Properties predicted by machine learning for materials that may not exist (not simulated directly).

Q: What does ML-r2SCAN+rVV10 give for SrCoGe (space group #129)?
A: The predicted energy gap is 0.00 eV.

Task: estimate the ML-r2SCANh result for Zr3Te9PtO26 (space group #9).
Answer: predicted energy gap 3.29 eV

Q: What does ML-r2SCANh give for Nb3Ir2ZnPd2Bi (space group #119)?
A: The predicted energy gap is 0.12 eV.

Q: What does ML-r2SCAN meta-GGA give for Y2ZrAs3 (space group #139)?
A: The predicted energy gap is 0.00 eV.

Task: estimate the ML-r2SCAN meta-GGA result for CaTiPd2 (space group #83).
Answer: predicted energy gap 0.00 eV

Task: estimate the ML-r2SCAN meta-GGA result for Hf2ZrSc9Sn6C6 (space group P2).
Answer: predicted energy gap 0.00 eV

Q: What does ML-r2SCAN+rVV10 give for Na2Hf6NbTe14 (space group #194)?
A: The predicted energy gap is 0.00 eV.

Task: estimate the ML-r2SCAN+rVV10 result for CsK2Rb3Mo3Se12 (space group #82).
Answer: predicted energy gap 1.13 eV